1. trigonal Co6FeIn2Ge6 (0001) surface [#164]: an ML model of the study of adsorption in HSE06+D4 (starting from r²SCAN's structures) H adsorption energy (HSE06+D4) -0.4 eV
2. rhombohedral barium orthoarsenate [#166]: ML-r²SCAN effective hole mass 4 mₑ
3. orthorhombic RuBe2Cl6 (110) surface [#58]: ML-r²SCAN+rVV10 valence band maximum below the vacuum level 6.0 eV
4. hexagonal GaTa2C [#194]: ML-r²SCAN (remark: without LO-TO splitting) top zone-centre optical mode 654 cm⁻¹
5. tetragonal Ta4BAs (101) surface [#124]: ML-r²SCAN work function 4.0 eV
6. ML h-BN in contact with MoSi2(110): ML-r²SCAN+rVV10 with HSE06 band edges (remark: this method failed a lab check) n-type barrier height 2.6 eV
7. BAs(110) with a HfGe2(010) overlayer: ML-r²SCAN+rVV10 with HSE06 band edges (remark: this method failed a lab check) n-type barrier height 1.5 eV
8. crystalline AlIr/a-HfSiO4 interface: ML-r²SCAN (remark: a learned potential made the glass) ideal work of separation with unrelaxed surfaces 1.7 J m⁻²
9. (Mg,Sr)O_x-inserted amorphous SiO2/HfO2 (inserted cations: 50% Mg, 50% Sr): ML-r²SCAN (remark: a learned potential made the glass; this method failed a lab check; the HfO2 is largely crystalline) threshold voltage shift -0.82 V
10. trigonal Cu8Sc3Ca [#162]: ML-r²SCAN predicted bandgap energy 0.0 eV
11. RuBe4Al [F-43m], (100) surface: ML-r²SCAN γ_surf 2.5 J m⁻²
12. orthorhombic TlNaS [#62]: ML-r²SCAN ion-clamped dielectric constant (r²SCAN) 6.7